# Approximate values from a learned model

With ML-DFT-r2SCAN, we obtain for MnEr2S4 (C2/m) a hole mass of 1.65 mₑ. Calculations on Fm3̄m CaSe (100) on an I4̄2m Ag₂BaGeS₄ (001) substrate with ML-r2SCAN+rVV10 with HSE06 band edges yield a valence band offset ΔEv (positive if lower in Ag₂BaGeS₄) of -0.15 eV. Calculations on crystalline V3NbC4 on amorphous HfO2 with 7 O/nm² between them with ML-DFT-r2SCAN (remark: a learned potential made the glass) yield an unrelaxed interfacial separation energy per unit area of 2.93 J/m². With ML-HSE06 on a learned potential's paths, we obtain for diffusion of interstitial aluminum in Al1 Ca1 Mg1 N4 P1 (Pc) (ion charge: 2, path: the easiest) an activation energy for migration of 0.85 eV. With ML-DFT-r2SCAN, we obtain for the Au6 Ba3 S14 Si3 V2(001) surface (Fmm2) a surface energy of 0.40 J/m². With ML-HSEsol, we obtain for As1 Be1 P1 Si1 (Pmm2) a static relative permittivity of 9.7. With ML-r2SCAN+rVV10, we obtain for amorphous In39Zn38Ga23 oxide (remark: a learned potential made the glass) a Young's modulus of elasticity of 102 GPa. With ML-r2SCAN+rVV10, we obtain for As1 Nd3 S3 (R3c) a G of 44.1 GPa. Calculations on Ba (110) bonded to Y₂Si₂O₇ (110) (thortveitite structure) with ML-r2SCAN+rVV10 with HSE06 band edges yield a Schottky barrier Φn of 1.14 eV. Calculations on Pnma Ca₂Si (011) on a P2₁/c ZrO₂ (110) substrate with ML-r2SCAN+rVV10 with HSE06 band edges yield a valence band offset ΔEv (positive if lower in ZrO₂) of 4.47 eV. Calculations on Ga1 O7 Sr2 Tb1 Zn2 (Ima2) with ML-DFT-r2SCAN yield a G of 55 GPa. With ML-r2SCAN+rVV10, we obtain for SrSi20H9S4F13 (P-1) a hole mass of 1.59 mₑ.